Estimates, from a fitted model

# ML-estimated Young's modulus [gigapascals]; ML-estimated volume per atom [Å³ per atom]; ML-estimated room-temperature thermal conductivity [W/(m K)]; ML-estimated bulk modulus B [GPa]
HfNbSmPtWC5 284 12.59 11.2 230
Zr2SiGe 216 18.07 22.2 140
Zr$_{5}$Ga$_{2.3}$Si$_{0.7}$ 169 19.81 6.3 110
Ba$_{3}$P$_{3}$N$_{7}$ (P2/c) 135 14.88 4.50 100
In$_{0.07}$Ga$_{1.93}$O$_{3}$ 215 10.56 9.0 180
Sc2B7 373 9.30 53 190
Pd$_{0.95}$Ni$_{0.05}$ 139 14.67 67 190
Co$_{2}$O$_{3}$ 295 8.95 17.2 240
P$_{2}$Te$_{3}$ 43.6 27.5 1.65 28
GeSe$_{0.9}$S$_{0.1}$ 47.4 22.8 1.36 36
GaH$_{12}$C$_{4}$N 13.7 9.64 2.11 10
Co$_{7}$V$_{6}$ 209 12.01 23.5 200
Ni$_{2}$B$_{4}$W (Immm) 395 8.43 36.0 280
Sc$_{0.89}$Yb$_{1.11}$Si$_{2}$O$_{7}$ 199 12.09 4.68 160
Sn0.9Sc0.1O1.9174 252 11.86 31.3 210
Ni$_{0.9}$Mn$_{0.1}$ 222 11.18 79 180
Ag$_{5}$Ge$_{3}$ 73 17.54 25.1 90
Zr$_{3}$SiN 258 16.50 17.3 160
Ti$_{0.17}$Ta$_{0.7742}$Zr$_{0.0158}$V$_{0.04}$C 514 10.89 26.9 320
LuIO$_{4}$ (I4$_{1}$/amd) 89 14.52 1.99 80
VCu$_{2}$Ba$_{9}$ 16.8 46.3 0.71 13
PtFeSc 146 15.95 10.6 150
Nb$_{4}$ZrTi$_{4}$N (Fm$\bar{3}$m) 167 16.78 13.1 150
Zn(HS)2 31.9 17.25 3.46 22
LaCs$_{3}$Ge$_{2}$O$_{7}$ 61 20.1 1.06 52
La$_{0.1}$Dy$_{0.9}$ (R$\bar{3}$m) 56 31.8 7.8 40
Tl2Cr (I4/mcm) 44.1 22.4 7.0 45
NiB$_{2}$ 294 7.75 49.6 240
La$_{0.47}$Y$_{0.53}$ 44.6 34.7 11.6 34
Mn2RhB2 (Cmmm) 278 9.86 16.5 190
Ta$_{0.11}$V$_{0.89}$C 466 9.48 25.8 290
NiWSe2 103 17.51 4.33 90